None of the values below was calculated or measured; each is a machine-learned estimate of what the named method would yield. Some random noise has been added.

The ML-estimated r²SCAN result for the interface segregation energy (lowest-energy interface site minus semiconductor bulk site) of interstitial zirconium at the interface of Si(110) with an overlayer of V<sub>3</sub>Si (remark: an idealized interface) is -2.5 eV.
As for an overlayer of Ag(111) on baddeleyite-type ZrO<sub>2</sub>(111) with sulfur impurities at 1.2e15 cm⁻² at the buried interface (remark: this method failed a lab check: a work of adhesion's change between two substrates), the relaxed work of separation with ML-estimated r2SCAN+rVV10 comes out at about 0.4 J m⁻².
Applied to a defect pair of a C interstitial defect and a Cl interstitial defect in Ge, ML-estimated HSE06 gives the pair binding energy for neutral pair from neutral constituents (energy released on pairing) as 1.2 eV.
System: a Co–Zn defect pair (Co_{Si}–Zn_{Si}) in Si (elemental silicon); functional: ML-estimated HSE06; complex binding energy for neutral pair from neutral constituents (positive means attraction): 0.5 eV.
System: interstitial manganese at the interface of BaGe on Si(111) (remark: an idealized interface); functional: ML-estimated r²SCAN; segregation energy per dopant atom: -1.20 eV.
Q: What is the ML-estimated HSE06 association energy for neutral pair from neutral constituents (energy released on pairing) for a substitutional Re impurity at the Zn site neighboring a vacancy on the Zn sublattice in ZnTe (zinc telluride)? A: 2.1 eV.
Modelling a Hf–W defect pair (Hf_{Si}–Wᵢ) in diamond cubic Si (Fd3̄m) with ML-estimated HSE06, one finds that the binding energy of the complex for neutral defects (isolated defects minus complex) is 1.7 eV.
Here the dopant segregation energy (positive if the dopant prefers the semiconductor interior to every interface site) for one carbon atom in an interstitial position at the junction of AgZn (relaxed from COD 9008800) and Si(111) (remark: an idealized interface) is given by ML-estimated r²SCAN as -1.65 eV.
The E_bind for neutral defects (energy cost of separating the pair) obtained with ML-estimated HSE06 for the Cl(S)-Au(Zn) complex in zinc-blende ZnS is 3.6 eV.
The ML-estimated r²SCAN relaxed work of separation (impurity left on the energetically preferred surface) for the Sb(0001)/ZnO(10-10) interface after the addition of boron at 12.9 atoms per nm² (remark: not checked against measurements) is 1.1 J m⁻².
The ML-estimated HSE06 number for the attachment energy (one extra neutral interstitial joining a neutral cluster, positive if bound) of the Hf_i defect added to the vacancy-dopant cluster InV in Ge is 2.9 eV.
Note that the ML-estimated r²SCAN segregation energy (best interface site versus semiconductor bulk, negative values favour pile-up) for the chlorine interstitial at the interface of ScAl<sub>3</sub> on Si(110) (remark: an idealized interface) is about -3.5 eV.
ML-estimated HSE06 | interstitial Co paired with interstitial Hf ($\mathrm{Co_{i}}$–$\mathrm{Hf_{i}}$) in indium phosphide | pairing energy (> 0 is attractive) for neutral defects | 1.3 eV
Within the ML-estimated HSE06 approximation, the association energy (neutral pair from neutral constituents, positive means attraction) for the arsenic–zinc complex (AsN–ZnAl) in wurtzite AlN (No. 186) takes the value 1.46 eV.
With the ML-estimated r2SCAN+rVV10 functional, the work of separation (relaxed, with the impurity staying on whichever surface gives the lower energy) for Ag(111)/Si-terminated V<sub>3</sub>Si(111) with a sheet density of 1.1e15 chlorine atoms per cm² between film and substrate (remark: this method has passed no lab check, and failed one on pairs that react) works out to about 0.69 J m⁻².
If ML-estimated r²SCAN is used for a single vanadium interstitial placed at the Rh-on-Ge(110) interface (remark: an idealized interface), the resulting interfacial dopant segregation energy is about -3.15 eV.
Property: interfacial work of separation; system: Mo(110) on BaO-terminated BaTiO<sub>3</sub>(001) with a sheet density of 1.3e15 sulfur atoms per cm² between them (remark: this method failed a lab check: a work of adhesion's change between two substrates); ML-estimated r2SCAN+rVV10 value: 0.4 J m⁻².
